Values estimated by a neural network for known or invented materials (not calculations)

1. amorphous Pr₀.₉P₀.₁O₁.₆ deposited on GaN: ML-r2SCAN with hybrid band edges (remark: a learned potential made the glass; this method failed a lab check; 4f levels left out) CBO (Pr₀.₉P₀.₁O₁.₆ minus GaN) 1.86 eV
2. K₃TaTe₄ [Fmm2, orthorhombic]: ML-DFT (r2SCAN) r2SCAN-BTE orientationally averaged lattice thermal conductivity at room temperature in the isotopically pure limit 0.279 W m⁻¹ K⁻¹